Source of all values: a machine-learned model estimating the named method's output, not calculations or measurements. Some random noise has been added.

Note on the Al_i defect adjacent to the Na interstitial in In0.5Ga0.5As, with In and Ga in alternate (001) planes (the real alloy is mostly random): pair binding strength (energy by which the neutral pair lies below its separate neutral constituents) with ML-HSE06 is 1.2 eV.
ML-r2SCAN | one B atom in place of a host Si atom at the interface of BaSi on Si(001) (remark: an idealized interface) | dopant segregation energy (best interface site relative to the semiconductor interior, negative if the interface is preferred) | about -1.0 eV
Checked the ML-r2SCAN best-site segregation energy for N at an interstitial site at the Si(110) face beneath a layer of RuO2 (remark: an idealized interface) and got about -2.57 eV.
Evaluating the separation energy per unit area (after relaxation, impurity kept on the side that minimizes the energy) for MoO2(010) (tugarinovite structure) covered first with an amount of B equivalent to 1.25 ML and then with Sn(100) (remark: not checked against measurements) with ML-r2SCAN gives 0.67 J/m2.
Density functional theory with ML-r2SCAN puts the relaxed adhesion energy (work per area to split the interface, minimized over which surface keeps the impurity) for PtCoO2(01-12) (delafossite structure) coated with Ag(001), with 1.3e15 atoms/cm² of Mn at the boundary (remark: not checked against measurements) at 2.81 J/m².
System: Cl at an interstitial site at the buried interface of ScNiGa2 (relaxed from COD 1522446)-covered Si(001) (remark: an idealized interface); functional: ML-r2SCAN; bulk-to-interface segregation energy: -3.9 eV.
Entry for Zn(0001) deposited over 0.60 ML of S on SiO2(100) (rutile structure) (remark: not checked against measurements): ML-r2SCAN relaxed separation work (lower of the values for leaving the impurity on the film or on the substrate) = about 0.3 J/m2.
The short answer is that the ML-HSE06 neutral-state binding energy for Ru substituting for Si paired with the vanadium-on-Si substitution at nearest-neighbour distance in SiGe, ordered as zinc blende (the real alloy is random) is about 1.3 eV.
Our ML-r2SCAN estimate of the relaxed adhesion energy (work per area to split the interface, minimized over which surface keeps the impurity) for the In(101)/Co2Si-type Ni2Si(210) interface after the addition of a sheet density of 1.0e15 Al atoms per cm² (remark: not checked against measurements) is 1.29 J/m2.
We consider the Os(0001)/Co2Si-type Ni2Si(210) junction incorporating an amount of H equivalent to 0.68 ML (remark: not checked against measurements), for which the ML-r2SCAN relaxed work of adhesion is 2.45 J/m².
System: substitutional Na on the Mg site and the Cl_i defect on neighbouring sites in MgO (Fm-3m); functional: ML-HSE06; pair dissociation energy (energy needed to split the neutral pair into isolated neutral defects): about 0.57 eV.
If ML-r2SCAN+rVV10 is used for Tl(0001) bonded to B-ended CuAl2-type W2B(001) with 2.4 C atoms per square nanometre in between (remark: this method has passed no lab check, and failed one on pairs that react), the resulting interfacial work of separation (both surfaces relaxed, impurity retained by the one that binds it more strongly) is 1.46 J/m².
